Machine-learned estimates follow: all values approximate what the named method would give, and none is a calculation or measurement. Some random noise has been added.

The predicted complex binding energy (positive = bound) for neutral pair from neutral constituents for a substitutional Mo impurity at the Ti site next to an O vacancy (MoTi–VO) in anatase TiO₂ (I4₁/amd), using ML-predicted HSE06, is 1.3 eV.
[ML-predicted HSE06] The binding energy (positive if they attract) (between neutral defects) for Fe on Sn's site next to interstitial Li in alpha-SnO (P4/nmm) is 1.38 eV.
For cobalt at an interstitial site held at the Sb4V complex in diamond cubic silicon (Fd-3m), we find the ML-predicted HSE06 interstitial detachment energy (cost of moving the added interstitial far from the cluster, all species neutral) to be about 1.30 eV.
With exchange and correlation described by ML-predicted r2SCAN, the interfacial segregation energy for interstitial aluminum sitting between the Pt3Ga (relaxed from COD 1523390) film and the Si(100) surface (remark: an idealized interface) is -3.0 eV.
For the minimum segregation energy (interface minus semiconductor interior, at the most favourable site) for the Os/Si(100) heterointerface hosting phosphorus substituting for Si (remark: an idealized interface), the ML-predicted r2SCAN value is -0.8 eV.
Property: pairing energy (neutral pair from neutral constituents, > 0 is attractive); system: Pt on Si's site next to interstitial vanadium in zinc-blende SiGe (F-43m, an ordered alloy); ML-predicted HSE06 value: 1.83 eV.
